# Values estimated by a neural network for materials that may not exist

## (111)-oriented In4 Mg2 S5 Se7 Zr1 surface (P-1)
ML-r²SCAN results
IP: 5.73 eV

## (010)-oriented Cd1 F2 H3 N1 surface (Cm)
ML-r²SCAN results
IP: 6.97 eV

## (11-20)-oriented I3 In1 Sn1 surface (R3c)
ML-r2SCAN+rVV10 results
IP: 5.60 eV

## (20-1)-oriented Ca2 S4 Sn1 surface (C2/m)
ML-r²SCAN results
IP: 5.70 eV

## (100)-oriented Al14 In5 Sb19 surface (P1)
ML-r2SCAN+rVV10 results
IP: 5.01 eV

## (100)-oriented Cr1 La2 O6 surface (P-1)
ML-r2SCAN+U+rVV10 results
IP: 6.54 eV

## SrCa2GeS4 (Pm), (11-1) surface
ML-r2SCAN+D4 results
IP: 4.29 eV

## (11-20)-oriented Se1 Zn1 surface (P6_3mc)
ML-r2SCAN+rVV10 results
IP: 6.01 eV

## Tb2GeB2O8 (Pbcn), (100) surface
ML-r²SCAN results
remark: 4f levels left out
IP: 6.95 eV

## (100)-oriented Ba1 Na1 Te2 surface (P-1)
ML-r2SCAN+rVV10 results
IP: 4.31 eV

## (210)-oriented Be1 Cd4 Se5 surface (I-4)
ML-r²SCAN results
IP: 6.02 eV

## BeGaScTe4 (Pnma), (100) surface
ML-r²SCAN results
IP: 5.51 eV